Properties predicted by machine learning for real and hypothetical materials (not simulated directly)

When Fm-3m NiSi2(111) on F-43m AlSb(100) is calculated with ML-r²SCAN+rVV10 (remark: this method failed a lab check), the work of separation per unit area is 1.34 J/m^2. We ran ML-r²SCAN+rVV10 on a MgSe(100)/BaZnOS(010) stack, coincidence cell 2 (remark: this method failed a lab check) and found that its work of separation per unit area is 0.48 J/m^2. When Pm-3m KZnF3(100) on Pna21 ZnSiN2(010) is calculated with ML-r²SCAN+rVV10 (remark: this method failed a lab check), the work of separation per unit area is 2.15 J/m^2. When F-43m BP(110) on Pnnm CuSe2(010) is calculated with ML-r²SCAN+rVV10 (remark: this method failed a lab check), the work of separation per unit area is 1.16 J/m^2. When Pm-3m SrTiO3(110) on F-43m AgI(110) is calculated with ML-r²SCAN+rVV10 (remark: this method failed a lab check), the work of separation per unit area is 0.42 J/m^2. We ran ML-r²SCAN+rVV10 on a Si₂N₂O(100)/PdF₄(100) stack (remark: this method failed a lab check) and found that its work of separation per unit area is 3.12 J/m^2. We ran ML-r²SCAN+rVV10 on P63/mmc BaNiO3(11-20) on Fm-3m LiCl(100) (remark: this method failed a lab check) and found that its work of separation per unit area is 0.64 J/m^2. We ran ML-r²SCAN+rVV10 on a Bi₃Se₄(0001)/ThTe(110) stack (remark: this method failed a lab check) and found that its work of separation per unit area is 1.86 J/m^2. When a Mg(0001)/Ba₃P₂O₈(0001) stack is calculated with ML-r²SCAN+rVV10 (remark: this method failed a lab check), the work of separation per unit area is 0.27 J/m^2. When a ScAl₃C₃(0001)/rhombohedral MoS₂(0001) stack is calculated with ML-r²SCAN+rVV10 (remark: this method failed a lab check), the work of separation per unit area is 1.08 J/m^2. When a FeP₂(101)/trigonal Si₃N₄(10-10) stack is calculated with ML-r²SCAN+rVV10 (remark: this method failed a lab check), the work of separation per unit area is 2.23 J/m^2. We ran ML-r²SCAN+rVV10 on a SnO(001)/CrB(111) stack, coincidence cell 3 (remark: this method failed a lab check) and found that its work of separation per unit area is 1.40 J/m^2. We ran ML-r²SCAN+rVV10 on a RbSmSe₂(10-14)/Ni₃S₂(10-11) stack (remark: this method failed a lab check) and found that its work of separation per unit area is 0.79 J/m^2. We ran ML-r²SCAN+rVV10 on an Al(100)/CaO(100) stack (remark: this method failed a lab check) and found that its work of separation per unit area is 0.82 J/m^2. We ran ML-r²SCAN+rVV10 on P4/mmm NbRu(101) on Fm-3m MgSe(100), fit 2 (remark: this method failed a lab check) and found that its work of separation per unit area is 1.50 J/m^2. We ran ML-r²SCAN+rVV10 on a ScAl₃(111)/AgInTe₂(001) stack (remark: this method failed a lab check) and found that its work of separation per unit area is 1.27 J/m^2. We ran ML-r²SCAN+rVV10 on Pca21 Bi2MoO6(120) on Fd-3m Ge(110), fit 2 (remark: this method failed a lab check) and found that its work of separation per unit area is 0.93 J/m^2. When a HfGe₂(010)/CaPtF₆(01-12) stack is calculated with ML-r²SCAN+rVV10 (remark: this method failed a lab check), the work of separation per unit area is 3.39 J/m^2. When Pnma TaVO5(100) on Fd-3m ZnAl2S4(110) is calculated with ML-r²SCAN+rVV10 (remark: this method failed a lab check), the work of separation per unit area is 0.58 J/m^2. When a BaS(100)/cubic C(111) stack is calculated with ML-r²SCAN+rVV10 (remark: this method failed a lab check), the work of separation per unit area is 1.61 J/m^2. We ran ML-r²SCAN+rVV10 on a TaN(10-11) [P-6m2]/InGaP₂(100) [zincblende (110)] stack (remark: this method failed a lab check) and found that its work of separation per unit area is 2.92 J/m^2. When an YAg(100)/NaScO₂(10-14) stack is calculated with ML-r²SCAN+rVV10 (remark: this method failed a lab check), the work of separation per unit area is 1.05 J/m^2. We ran ML-r²SCAN+rVV10 on P63/mmc WSe2(0001) on Fm-3m Xe(111) (remark: this method failed a lab check) and found that its work of separation per unit area is 0.18 J/m^2. We ran ML-r²SCAN+rVV10 on a CoSi₂(111)/Li₃P(0001) stack (remark: this method failed a lab check) and found that its work of separation per unit area is 1.04 J/m^2.